* BaZnSb2O5 (P21/c): ML-HSE06 electronic permittivity 3.8
* tetragonal V4TiMnO14 (P4bm): ML-r2SCAN+U and HSE06 electronic permittivity 4.6
* orthorhombic Ga3Sn5Ir5Os3Ta8Rh3 (Pmm2): ML-r2SCAN electronic permittivity by r2SCAN 18
* tetragonal Y2GeWO8 (I-4): ML-HSE06 electronic permittivity 4.0
* monoclinic Ag2GeS3 (P21/c): ML-r2SCAN electronic permittivity by r2SCAN 6.6
* monoclinic ZnAl2Ca2AsF9 (Cm): ML-HSE06 electronic permittivity 2.6
* FeP4 (C2/m): ML-r2SCAN electronic permittivity 17
* triclinic AlBa2Si4AsP2 (P-1): ML-r2SCAN and r2SCAN+rVV10 electronic permittivity 10
* Rb3Sc(VO4)2 (P-3m1): ML-r2SCAN electronic permittivity 3.3
* Ca2RhVO6 (P21/c): ML-r2SCANh electronic permittivity 9
* rhombohedral TlRbO2 (R-3m): ML-HSE06 electronic permittivity 4.3
* cubic MoGa6Cd2Ba2O16 (I-43m): ML-HSE06 electronic permittivity 3.1
* rhombohedral ScKSeO4 (R-3c): ML-r2SCAN electronic permittivity by r2SCAN 3.2
* RbInTe2 (R-3m): ML-r2SCAN and r2SCAN+rVV10 electronic permittivity 7.5
* rhombohedral NbCsF6 (R-3): ML-r2SCAN electronic permittivity by r2SCAN 2.1
* Li6OCl4 (R-3c): ML-r2SCAN and r2SCAN+rVV10 electronic permittivity 2.7
* monoclinic TaTmO4 (C2/c): ML-r2SCAN electronic permittivity 4.4
* monoclinic AgK2Ge2Se2S2 (C2/c): ML-r2SCAN electronic permittivity 5.5
* trigonal KNa3Ca4O8 (P-3m1): ML-HSE06, on the structure from r2SCAN electronic permittivity in HSE06 2.8
* Li2SiF6 (P42/mnm): ML-HSE06 electronic permittivity 2.0
* monoclinic W3Sr3Ba4CO18 (Pm): ML-HSE06 electronic permittivity 3.4
* orthorhombic Al2GaFeMg2O8 (Imm2): ML-HSE06 electronic permittivity 3.4
* BaLa2Fe2O7 (P42/mnm): ML-r2SCAN electronic permittivity 5.4
* trigonal AlTlGeO4 (P31c): ML-r2SCAN electronic permittivity 3.2